Surrogate-model predictions

At the ML-predicted r2SCAN level, interstitial Fe, q = +1 in ZrSiO4 (zircon-type) shows a rate-limiting migration barrier of 0.39 eV.

At the ML-r2SCAN level, In-site Sr with an adjacent In vacancy in the -4 charge state in In2O3 (bixbyite) shows a rate-limiting migration barrier of 2.26 eV.

At the ML-HSE06 level, the nearest-neighbour pair of the Hf-on-La substitution and a single P atom replacing La in hexagonal La2O3 shows a neutral complex dissociation energy of 0.62 eV.

According to surrogate HSE06, the first-neighbour pair formed by interstitial Li and substitutional Zr on the Cu site in cuprite Cu2O has a binding energy associated with Zr_Cu(+1) + Li_i(+1) → Zr_Cu–Li_i(+2) of -0.42 eV.

At the ML-predicted HSE06 level, interstitial Ga next to interstitial Ga in wurtzite GaN (remark: shallow levels aren't counted) shows a ε(+4/+2) measured down from the conduction band edge of 1.97 eV.

According to estimated HSE06, a complex of C in place of one Hf atom and an In_Hf substitution in monoclinic HfO2 (remark: shallow levels aren't counted) has a E(0/-1) − E_VBM of 1.16 eV.

At the surrogate HSE06 level, Zn in place of one Si atom next to a F interstitial in α-quartz SiO2 shows a binding energy associated with Zn_Si(0) + F_i(+1) → Zn_Si–F_i(+1) of 1.2 eV.

According to ML-predicted HSE06, the B_Mg-Cr_i complex in rock-salt MgO (remark: shallow levels aren't counted) has a (+1/0) level measured from the valence band maximum of 5.55 eV.

At the surrogate r2SCAN level, the 0 state of B on interstitial sites in SiGe, ordered as zinc blende (the real alloy is random) shows a migration enthalpy of 0.73 eV.

At the ML-predicted HSE06 level, a Zn atom occupying an Y site paired with interstitial N in cubic Y2O3 [Ia-3] (remark: shallow levels aren't counted) shows a thermodynamic charge transition level (-1/-2) from the valence band of 3.13 eV.

According to ML-predicted HSE06, B on C's site next to a vacancy of C in diamond (remark: shallow levels aren't counted) has a E_C − ε(+1/0) of 4.36 eV.

At the ML-predicted HSE06 level, the nearest-neighbour configuration of one Be atom in an interstitial position and the Sb_Si substitutional defect in diamond cubic Si [Fd-3m] shows an energy lowering upon pairing, Sb_Si(+1) + Be_i(0) → Sb_Si–Be_i(+1) of 0.37 eV.

According to estimated HSE06, a single Fe atom replacing In in the first coordination shell of Y occupying one In site in InGaZnO4 [P2/m] (an ordered alloy) has a binding energy for all-neutral constituents of 0.09 eV.

According to ML-predicted HSE06, a nearest-neighbor pair of a vacant As site and Se in place of one As atom in zinc-blende GaAs [F-43m] has a binding energy of the pair in charge state +2 of -0.04 eV.

According to surrogate hybrid DFT (HSE06), Ga on Si's site next to vanadium (V, which isn't a vacancy) on C's site in 4H-SiC [P63mc] (remark: shallow levels aren't counted) has a (+1/0) CTL above the VBM of 0.95 eV.

According to ML-predicted HSE06, F on the P sublattice and one Cd atom in place of a host Ga atom on neighbouring sites in zinc-blende GaP [F-43m] (remark: shallow levels aren't counted) has a (0/-1) level measured from the valence band maximum of 1.49 eV.

At the ML-DFT-r2SCAN level, vanadium hopping between interstitial positions in GaSb [F-43m] (zinc-blende, +1 charge state) shows a migration barrier of 0.82 eV.

At the ML-predicted HSE06 level, the V_Ti-Ni_i complex in anatase TiO2 (remark: shallow levels aren't counted) shows a position of the -2/-3 level above the VBM of 2.99 eV.

At the ML-estimated HSE06 level, the Ta_Al-Zn_Al complex in alpha-Al2O3 [R-3c] (remark: shallow levels aren't counted) shows a -1/-2 thermodynamic level below the CBM of 0.42 eV.

At the surrogate HSE06 level, the F interstitial with a single Te atom replacing Ge as its nearest neighbour in α-Ge shows a binding energy evaluated at mid-gap of 0.79 eV.

According to ML-estimated HSE06, the Mg-on-In substitution as a nearest neighbour of Ga substituting for P in cubic InP [F-43m] has a binding energy (positive if they attract) (Ga_P(+2) + Mg_In(-1) → Ga_P–Mg_In(+1)) of 1.07 eV.

At the ML-HSE06 level, the Al_Zr-Be_Hf complex in HfZrO4 [Pc] (an ordered alloy) (remark: shallow levels aren't counted) shows a transition level above valence band (+1/0) of 0.85 eV.

At the estimated HSE06 level, interstitial potassium diffusion in SnO2 [P42/mnm] (rutile, charge +1) shows a migration barrier of 0.41 eV.

At the ML-estimated HSE06 level, a complex of a P atom occupying an O site and a Be atom at an interstitial site in β-Ga2O3 shows a neutral binding energy of 2.65 eV.